Approximate values from a learned model for possibly hypothetical materials (not first-principles results).

crystal, symmetry, method, sub-gap reflectivity R
HgSiN2, "Pna2_1, No. 33", ML-r2SCAN, 0.194
KFeSe4O10, "Pnc2, No. 30", ML-r2SCAN+U and HSE06, 0.095